Estimated by a model fitted to DFT

Formula & System & Method & Stabilization energy of the pair in P_C(+1) + Li_i(+1) → P_C–Li_i(+2) [eV] \\
\hline
4H-SiC & phosphorus atom occupying a carbon site next to interstitial lithium & ML-HSE06 & -0.28 \\